Rough figures, taken from calculations and perturbed at random

* 4H-silicon carbide, As_Si-Sc_Si: approximate HSE06 (0/+) donor level above the valence band 0.21 eV
* β-Ga2O3 in C2/m, Zn on Ga's site next to Zr on Ga's site: approximate HSE06 (0/+) donor level above the valence band 0.76 eV
* alpha-Al2O3 in R-3c, vacancy of Al next to interstitial H: approximate HSE06 (remark: v_Al can rearrange into a lower defect) association energy for V_Al²⁻ + H_i⁺ ⇌ (V_Al-H_i)⁻ (positive means attraction) 2.81 eV
* α-gallium nitride, As_N-Mn_Ga: approximate HSE06 association energy for As_N⁰ + Mn_Ga²⁺ ⇌ (As_N-Mn_Ga)²⁺ (positive means attraction) 1.09 eV
* monoclinic hafnium oxide, Nb_Hf-V_O: approximate HSE06 association energy for Nb_Hf⁰ + V_O⁰ ⇌ (Nb_Hf-V_O)⁰ (positive means attraction) 0.82 eV
* alpha-quartz SiO2 in P3221, N on O's site next to Sn on Si's site: approximate HSE06 association energy for N_O⁺ + Sn_Si⁰ ⇌ (N_O-Sn_Si)⁺ (positive means attraction) 0.12 eV